Crystal; Space group; Method; Compression modulus [GPa]
Ir4MgSc3; R-3m, No. 166; ML-r2SCAN meta-GGA; 176